{"compound": "Rh2Ni2ZnSn3", "space_group": "P-3m1", "method": "ML-r2SCAN", "reflectance (550 nm) [%]": 45}
{"compound": "Au4MnAl2Sb", "space_group": "P-6", "method": "ML-r2SCAN+rVV10", "reflectance (dip in reflectance) [%]": 61}